ML-r2SCAN+rVV10 predicts that P-4m2 Ga2AsP(100) [zincblende (110)] on I-42d CuBS2(101), fit 3 (remark: this method failed a lab check) has an interface separation energy of 0.98 J m⁻².
ML-r2SCAN+rVV10 gives Ce2Cl2Ge [#164] a modulus of rigidity of 20.1 GPa.
ML-PBEsol predicts that the (11-20) face of Sr2Mn intermetallic [#194] has a work function Φ of 2.69 eV.
ML-r2SCAN+rVV10 gives scandium telluride (Sc2Te3) [#163] (remark: without LO-TO splitting) a highest optical phonon frequency at Γ of 269 1/cm.
ML-r2SCAN with hybrid band edges predicts that SiGe with an Al2O3 overlayer (remark: a learned potential made the glass; this method failed a lab check) has a conduction band offset (Al2O3 relative to SiGe) of 2.07 eV.
ML-r2SCAN gives Nb6CN2 [P312] a formation energy of -0.88 eV atom⁻¹.
ML-r2SCAN predicts that BBaO4Y [#12] has a formation energy of -3.31 eV atom⁻¹.
ML-r2SCAN predicts that W3Os on amorphous Al2O3 with 2 O/nm² between them (remark: a learned potential made the glass; this method failed a lab check) has an effective metal work function of 4.41 eV.
ML-HSE06 + SOC predicts that the Ge0.03125Si0.96875/Sn0.03125Ge0.96875 heterojunction, (001) orientation, at the in-plane lattice constant of Si0.75Ge0.25 (remark: this method failed a lab check) has a valence band lineup (Si0.96875Ge0.03125 measured from Ge0.96875Sn0.03125) of -0.99 eV.
ML-HSE06 + SOC predicts that the Ge0.90625Si0.09375/Si heterojunction, (001) orientation, at the in-plane lattice constant of Si0.5Ge0.5 (remark: this method failed a lab check) has a valence band lineup (Si0.09375Ge0.90625 measured from Si) of 0.70 eV.
ML-r2SCAN gives the (130) face of YPt2Cu7Au3 intermetallic [#44] a work function Φ of 4.47 eV.
ML-r2SCAN+rVV10 predicts that P42/nmc Zn3P2(001) on C2/m As2Te3(100) (remark: this method failed a lab check) has an interface separation energy of 0.44 J m⁻².
ML-r2SCAN gives amorphous AlCaBaON (24.3 at.% Al, 12.9 at.% Ca, 10.5 at.% Ba, 37.7 at.% O and 14.7 at.% N) (remark: a learned potential made the glass) a dielectric constant κ (static) of 12.8.
ML-HSE06 + SOC gives the GaSb0.9375As0.0625/InP0.6875As0.3125 heterojunction, (110) orientation, at the in-plane lattice constant of GaSb (remark: this method failed a lab check) a valence band lineup (GaAs0.0625Sb0.9375 measured from InAs0.3125P0.6875) of 0.74 eV.
ML-r2SCAN+rVV10 predicts that the (11-1) Br4Cl2In2Pa surface [#12] has a γ_surf of 0.19 J m⁻².
ML-r2SCAN predicts that the (101) Cs2O12SW2Zr surface [#12] has a γ_surf of 0.51 J m⁻².